Compound; Space group; System; Method; Remark; Result
Hf3Ni6Ga; P21/m; (10-2) surface; ML-r²SCAN; -; work function Φ 4.26 eV
MgSe/Al₀.₀₆₂₅Ga₀.₉₃₇₅P₀.₆₈₇₅Sb₀.₃₁₂₅ heterostructure (substrate: AlAs₀.₈₁₂₅P₀.₁₈₇₅(110)); -; -; ML-HSE06+SOC; this method failed a lab check; ΔEv (MgSe relative to Al₀.₀₆₂₅Ga₀.₉₃₇₅P₀.₆₈₇₅Sb₀.₃₁₂₅) -1.94 eV
Ba₉Nb₇La₂₄(001); #2; -; ML-r²SCAN; -; E_surf 0.43 J m-2
ZnSnAs₂(110)/ScAuSn(110) heterointerface; -; -; ML-r2SCAN+rVV10 with HSE06 band edges; -; ΔEv (ZnSnAs₂ relative to ScAuSn) -0.75 eV
interface between crystalline TaHfN₂ and amorphous HfO₂, with 7 O/nm² at the interface; -; -; ML-r²SCAN; "a learned potential made the glass; this method failed a lab check"; effective gate work function φm,eff 4.39 eV
MnLuCr₄S₈; #216; -; ML-r²SCAN; -; G-modulus 28.7 GPa
amorphous Se₅₅Si₁₇Te₂₈; -; -; ML-HSE; a learned potential made the glass; predicted Eg (without band tails) 1.93 eV
InₓAl₁₋ₓP (x = 0.5625)/Zn₀.₅₆₂₅Mg₀.₄₃₇₅S₀.₁₈₇₅Se₀.₈₁₂₅ heterostructure (substrate: ZnSe(110)); -; -; ML-HSE06+SOC; this method failed a lab check; ΔEc (Zn₀.₅₆₂₅Mg₀.₄₃₇₅S₀.₁₈₇₅Se₀.₈₁₂₅ relative to In₀.₅₆₂₅Al₀.₄₃₇₅P) 0.05 eV
ThZn₂Al₂; #139; interchange of one Al atom and one Zn atom, charge: 0; ML-r²SCAN; -; formation energy of a close antisite pair 0.24 eV
Cu₂O(SnO₃)₂; #32; -; ML-r2SCAN+rVV10; -; electron band mass 1.61 m_e
In2PaH4Br2; C2/m; -; ML-r2SCAN+rVV10; -; formation energy from the elements -0.56 eV/atom
Cu₄Sc₅Zr₁₀P₂₀(001); #12; -; ML-r²SCAN; -; work function Φ 5.06 eV